compound & symmetry & system & theory & surface energy σ [J m⁻²] \\
\hline
BaPt2SiTe4 & P2/m & (100) surface & ML-r²SCAN+rVV10 & 0.38 \\